ML-r²SCAN gives Sc2FeB6 [Pbam] an rms band velocity at the Fermi level of 2.72 ×10⁵ m/s.
ML-r²SCAN gives Ba4Y2Te9Ir12 [I212121] an rms band velocity at the Fermi level of 2.43 ×10⁵ m/s.
ML-r²SCAN gives Ir2HfSi [P4/mmm] an rms band velocity at the Fermi level of 7.01 ×10⁵ m/s.
ML-r²SCAN predicts that Ba4Ni3Pd3 [P6_3/mcm] has an rms band velocity at the Fermi level of 2.77 ×10⁵ m/s.
ML-r²SCAN gives La11Ni4Sn6 [C2/m] an rms band velocity at the Fermi level of 1.85 ×10⁵ m/s.
ML-r²SCAN gives Sc10Ta4Ru4PtRh [R3] an rms band velocity at the Fermi level of 2.55 ×10⁵ m/s.
ML-r²SCAN predicts that Y3In16Au [I41/amd] has an rms band velocity at the Fermi level of 6.02 ×10⁵ m/s.
ML-r²SCAN+rVV10 gives Ba3Rh [C2/m] an rms band velocity at the Fermi level of 3.65 ×10⁵ m/s.
ML-r²SCAN gives TiAu8Al2 [C2/m] an rms band velocity at the Fermi level of 5.07 ×10⁵ m/s.
ML-r²SCAN gives Co4Sn [C2/m] an rms band velocity at the Fermi level of 4.43 ×10⁵ m/s.
ML-r²SCAN predicts that Sc6Fe3CuAg2 [P4_2/mnm] has an rms band velocity at the Fermi level of 3.43 ×10⁵ m/s.
ML-r²SCAN predicts that Mg2Pd4Zn3 [C2/m] has an rms band velocity at the Fermi level of 9.0 ×10⁵ m/s.
ML-r²SCAN predicts that Cu2PdBiSe4 [I-4] has an rms band velocity at the Fermi level of 3.07 ×10⁵ m/s.
ML-r²SCAN predicts that Sr2AlCuSi2Sn2Ge2 [I-4m2] has an rms band velocity at the Fermi level of 7.40 ×10⁵ m/s.
ML-r²SCAN gives holmium diboride [P6/mmm] an rms band velocity at the Fermi level of 7.10 ×10⁵ m/s.
ML-r²SCAN gives ScMgIrAu [I4/mmm] an rms band velocity at the Fermi level of 7.90 ×10⁵ m/s.